Rough figures, taken from calculations and perturbed at random

Formula  Symmetry  System  Theory  Remark  Result
diamond cubic Si  Fd-3m, No. 227  complex formed by a substitutional Ge atom and a substitutional Zn atom  approximate HSE06  -  (+/0) thermodynamic transition level below the conduction band edge 1.11 eV
sapphire (Al2O3)  -  complex formed by a missing Al atom and a H interstitial  approximate HSE06  the host may rearrange around v_Al–H_i(-4); v_Al–H_i(-4) may not be converged  (2-/4-) thermodynamic transition level above the valence band edge 7.16 eV